Learned estimates of DFT results for known or invented materials (not simulated directly)

With ML-r2SCAN+rVV10 with HSE06 band edges, we obtain for P-3m1 Ta2C(0001) on P21/c TaON(111) (remark: this method failed a lab check) an n-type Schottky barrier of 0.41 eV.
Calculations on α2-Ti3Al(0001) deposited on rhombohedral Bi2Te3(0001) with ML-r2SCAN+rVV10 with HSE06 band edges (remark: this method failed a lab check) yield an n-type Schottky barrier of -0.68 eV.
Calculations on Ca2Ag2Ge3 (space group Cmcm, no. 63) with ML-r2SCAN meta-GGA yield an E_form of -0.45 eV/atom.
With ML-r2SCAN meta-GGA, we obtain for K2MoO3S (space group C2/m, no. 12) (300 K) a phonon thermal conductivity of the isotopically pure crystal of 0.75 W m-1 K-1.